Estimated by a model fitted to DFT

1. NiSi (Pnma), Ge_Si bound to a nearest-neighbour Si vacancy, orthorhombic: ML-predicted r2SCAN migration energy 1.69 eV
2. polar orthorhombic HfO2, single Hf vacancy next to a single Fe interstitial: ML-estimated HSE06 (remark: shallow levels aren't counted) -3/-4 level relative to the VBM 4.94 eV
3. zinc-blende GaP (F-43m), 1NN complex of a single Ta atom replacing Ga with a single Ga vacancy: ML-estimated HSE06 binding energy (attraction positive) for Ta_Ga(+1) + v_Ga(-2) → Ta_Ga–v_Ga(-1) 1.83 eV
4. bixbyite In2O3 (Ia-3), Mg on In's site next to P on In's site: ML-predicted HSE06 binding energy in the neutral charge state 2.73 eV
5. 2H-AlN, interstitial H paired with one W atom in place of a host Al atom at nearest-neighbour distance: ML-HSE06 fixed-charge binding energy (q = +2) 0.66 eV
6. 2H-WS2, Ga_S-Re_W complex: ML-estimated HSE06 binding energy, neutral complex from neutral partners 1.42 eV
7. α-Al2O3, Si_O-Zr_Al complex: ML-HSE06 (remark: shallow levels aren't counted) transition level above valence band (+7/+5) 1.07 eV
8. wurtzite GaN (P63mc), Mo at a site normally held by Ga adjacent to the Nb_Ga substitutional defect: estimated HSE06 binding energy (positive if they attract) (Mo_Ga(+1) + Nb_Ga(+1) → Mo_Ga–Nb_Ga(+2)) 0.06 eV
9. Hf0.5Zr0.5O2 in hafnia's polar orthorhombic form, with Hf and Zr in alternate (001) planes, Al on Hf's site next to a vacancy of Hf: estimated HSE06 charge-neutral pair binding energy 1.15 eV
10. α-quartz SiO2, Te_O-Be_i pair: estimated HSE06 binding energy (positive if they attract) (between neutral defects) 0.98 eV
11. zinc-blende SiGe, Pt_Si-Ta_Si pair, an ordered alloy: ML-predicted HSE06 complex binding energy, Pt_Si(-1) + Ta_Si(+1) → Pt_Si–Ta_Si(0) 0.45 eV
12. molybdenite (MoS2) (P63/mmc), substitutional Ca on the Mo site paired with Cl at a site normally held by S at nearest-neighbour distance: ML-HSE06 (remark: shallow levels aren't counted) transition level above valence band (0/-1) 0.24 eV